Task: estimate the ML-r2SCAN with HSE06's shift result for amorphous Cu65Ta35 oxide (remark: a learned potential made the glass; this method failed a lab check).
Answer: predicted Tauc gap 3.96 eV

Task: estimate the ML-r2SCAN with HSE06's shift result for amorphous 67.4SiO2·27.4MgO·5.3B2O3 (remark: a learned potential made the glass; this method failed a lab check).
Answer: predicted Tauc gap 6.54 eV

Task: estimate the ML-r2SCAN with HSE06's shift result for amorphous 66.7SiO2·27.3Al2O3·6Y2O3 (remark: a learned potential made the glass; this method failed a lab check).
Answer: predicted Tauc gap 6.46 eV

Task: estimate the ML-r2SCAN with HSE06's shift result for a-Ge4Si86Te10 (remark: a learned potential made the glass; this method failed a lab check).
Answer: predicted Tauc gap 1.10 eV

Q: What does ML-r2SCAN with HSE06's shift give for a-In21Sn21Te41Se17 (remark: a learned potential made the glass; this method failed a lab check)?
A: The predicted Tauc gap is 0.66 eV.

Task: estimate the ML-r2SCAN with HSE06's shift result for a-Si0.95Mg0.05O1.277N0.449 (remark: a learned potential made the glass; this method failed a lab check).
Answer: predicted Tauc gap 5.62 eV

Task: estimate the ML-r2SCAN with HSE06's shift result for amorphous Si52Al22Ca16B10 oxide (remark: a learned potential made the glass; this method failed a lab check).
Answer: predicted Tauc gap 6.83 eV

Task: estimate the ML-r2SCAN with HSE06's shift result for a-Si0.73Mg0.27O0.865N0.577 (remark: a learned potential made the glass; this method failed a lab check).
Answer: predicted Tauc gap 5.24 eV